Estimates, from a fitted model

For each compound: ML-estimated melting point [K]; ML-estimated formation enthalpy [eV/atom]; ML-estimated Debye θ [K]
Li2ICl = 751 -1.74 250
Rb2Zn2CuBr4Cl4 = 653 -1.43 150
Al5Gd2.99Nd0.01O12 = 2208 -3.63 628
RbMn2Tl2Cl7 = 716 -1.55 166
YbAu2.6Ag0.4 = 1401 -0.59 166
MnAl2 (space group P6/mmm) = 1448 -0.21 527
Cs3B6HO11 = 886 -2.50 273
TbAlPd2O7 = 1663 -1.96 480
Gd6Ru2Fe (space group Immm) = 1146 -0.23 187
KSmSe2 = 1691 -1.99 230
Ta3Zn6P3RuRh9 = 1575 -0.63 323
LiSi0.18Sn2.82 = 622 -0.20 203
Cr6Bi5S = 1132 -0.09 202
Zn2Sn = 602 -0.01 250
BPtRh2 (space group Fm-3m) = 1659 -0.27 309
Bi1.82Rh0.18S3 (space group R-3m) = 1052 -0.33 195